Approximate values: calculated results with some random noise added.

For the energy change on segregation from the bulk of S for Ge in the film (site 7, with 4 Ti and 1 Ge as neighbours) at a contact of amorphous Ti0.50Ge0.50 on Ge, sample 2, approximate HSE06+SOC yields -3.33 eV.
This section concerns an Al–P defect pair (AlSi–PC) in 4H-SiC (P63mc), whose binding energy of the complex (positive = bound) for neutral defects in approximate HSE is 3.2 eV.
For Ga_Si at the a-Ti0.50Si0.50/Si contact (plane 2, site 1, 4 Si neighbours, sample 23), the electron barrier height shift expected from approximate r²SCAN (VASP, relaxed) is about 0.28 eV.
Note that the approximate r²SCAN+rVV10 with HSE06 band edges valence band offset Ev(GaS) − Ev(HgI2) for 1L-HgI2/1L-GaS (remark: this method failed a lab check: barrier for holes) is about -0.34 eV.
Based on approximate HSE, the binding energy of the complex (positive = bound) for neutral defects for a Ga–Na defect pair (GaZn–NaZn) in wurtzite ZnO (remark: a level of Na_Zn may be missing) is estimated at about 3.2 eV.
In this work, the electron barrier height shift for C in a void of the film (site 1, with 1 Ti as neighbours) at a contact of amorphous Ti0.50(Si,Ge)0.50 on Si0.5Ge0.5, wide sample 9 at the approximate r²SCAN (VASP, relaxed) level is about -0.14 eV.
